{"compound": "YTi4N5", "space_group": "R-3m, #166", "system": "(10-17) surface plane", "method": "ML-r2SCAN meta-GGA", "workfunction [eV]": 2.53}
{"compound": "TiTa3Mn8", "space_group": "P3m1", "system": "(20-21) surface", "method": "ML-r2SCAN meta-GGA", "workfunction [eV]": 4.07}
{"compound": "Ca4GeSb", "space_group": "I4/mmm, #139", "system": "(103) surface plane", "method": "ML-r2SCAN meta-GGA", "workfunction [eV]": 2.49}
{"compound": "HfTi2Fe6", "space_group": "P6/mmm, #191", "system": "(10-13) surface plane", "method": "ML-r2SCAN meta-GGA", "workfunction [eV]": 3.92}
{"compound": "Hf4Pt3", "space_group": "I4/mmm", "system": "(107) surface", "method": "ML-r2SCAN meta-GGA", "workfunction [eV]": 4.02}
{"compound": "Nb3NiAg7Ir21", "space_group": "Imma, #74", "system": "(101) surface plane", "method": "ML-r2SCAN meta-GGA", "workfunction [eV]": 4.84}
{"compound": "Fe5Ir", "space_group": "Cmmm, #65", "system": "(110) surface plane", "method": "ML-r2SCAN meta-GGA", "workfunction [eV]": 4.10}
{"compound": "Sc2MnGe", "space_group": "Cmmm", "system": "(010) surface", "method": "ML-r2SCAN meta-GGA", "workfunction [eV]": 3.21}
{"compound": "La2Zn5Cu18Rh42", "space_group": "P4/mmm, #123", "system": "(100) surface plane", "method": "ML-DFT (PBEsol)", "workfunction [eV]": 4.54}
{"compound": "Zr2InS", "space_group": "R3m, #160", "system": "(10-14) surface plane", "method": "ML-r2SCAN+rVV10", "workfunction [eV]": 3.68}
{"compound": "Rb5Ag42", "space_group": "Cmmm, #65", "system": "(170) surface plane", "method": "ML-r2SCAN+rVV10", "workfunction [eV]": 3.37}
{"compound": "Zr4RuAu4O6", "space_group": "Cm, #8", "system": "(10-2) surface plane", "method": "ML-r2SCAN meta-GGA", "workfunction [eV]": 4.15}